Rough figures, taken from calculations and perturbed at random.

Within the approximate HSE06 hybrid DFT approximation, the E(2+/+) - E_VBM for Ca on the Zr site adjacent to C on the O site (Ca_{Zr}–C_{O}) in m-zirconia (remark: the host may rearrange around C_O–Ca_Zr(+2); the host may rearrange around C_O–Ca_Zr(+1)) takes the value about 2.99 eV.
For the HfO₂(001) [Pbca]/monoclinic ScTaO₄(010) heterointerface, approximate r2SCAN+rVV10 with HSE06 band edges gives the conduction band offset of HfO₂ with respect to ScTaO₄ as -0.5 eV.
With approximate HSE06 hybrid DFT, the pairing energy (positive if bound) for Fermi level in the middle of the gap for C on the N site adjacent to C on the N site (C_{N}–C_{N}) in sinoite (disilicon dinitride oxide) is 0.0 eV.
Going by approximate HSE06 + SOC, the shift in the Schottky barrier for electrons for Sn for Si in plane 1 (site 2, with 2 Ti and 2 Si as neighbours) at a contact of amorphous Ti0.50Si0.50 on Si, sample 10 should be -0.1 eV.
